crystal; symmetry; functional; remark; result
K2UI2Cl4; I4/mmm; ML-r²SCAN+U; -; ΔE to next VB (same spin) 0.007 eV
Ti4Ru2O; Fd-3m; ML-r2SCAN meta-GGA; -; magnetisation μ_0M 0.045 T
YAlGa₂Ag₃Pd₂; I4/mmm, tetragonal; ML-r2SCAN meta-GGA; -; interband contribution to ε_2 at 2 eV 11.7
Ti₄Te₅; C2/c, monoclinic; ML-r²SCAN+rVV10; -; SOC-corrected formation energy -0.83 eV per atom
Ni₆GaSi; P4/mmm, tetragonal; ML-r2SCAN meta-GGA; -; resistivity–mean free path product along the worst axis 20.2 ×10⁻¹⁶ Ω m²
SrMnVZn₁₆Ni₂; P2₁/m, monoclinic; ML-r2SCAN meta-GGA; -; interband contribution to ε_2 at 1 eV 50.1
Pd₂AuGa₈; C2/m, monoclinic; ML-r2SCAN meta-GGA; -; N(E_F) including spin-orbit coupling 0.254 per eV per atom
Sc₂Cu₂O₇; Fd3̄m, cubic; ML-r²SCAN+U; -; atomic volume 9.89 Å3/atom
Mg₂₀Ga₅Sb₇N₈; Pn3̄m, cubic; ML-r2SCAN meta-GGA; -; interband contribution to ε_2 at 0.75 eV 7.5
SrCa₃Cd₂Se₆; Cc, monoclinic; ML-r²SCAN+rVV10 shifted to the HSE06 gap; -; lowest photon energy with direct absorption coefficient α_dir ≥ 1 μm⁻¹ 2.74 eV
BaCo₂O₄; Pmmn, orthorhombic; ML-r2SCAN meta-GGA; -; wavenumber of the most intense infrared band 545 cm⁻¹
NaSrBiSb3Pb2; R3m; ML-r²SCAN+rVV10; -; absorptance averaged over the solar spectrum in the opaque limit 47.1 %
MnSi contact on CdS (101̄0); -; ML-r²SCAN with HSE06 band edges; this method failed a lab check; Schottky barrier height for holes 1.90 eV
CaMgSn₂S₄; P2₁, monoclinic; ML-r²SCAN+rVV10; -; zero-point energy correction 32.6 meV atom⁻¹
Ge₅H₅Br₂N₃; Pbcn, orthorhombic; ML-r2SCAN meta-GGA; -; r2SCAN gap without SOC 2.52 eV
BaTiF₆ (112̄0) [R3̄m]/Te (101̄0) [P3₁21]; -; ML-r²SCAN+rVV10; -; interface dipole potential step ΔV 0.11 eV